Estimated by a model fitted to DFT

R-3m KLaS2(10-14) on P-4m2 CdZnTe2(112) [zincblende (110)]; ML-r2SCAN+rVV10; separation work 0.45 J m-2
NbIr$_3$(100) on top of Ti(0001); ML-r2SCAN+rVV10; separation work 6.55 J m-2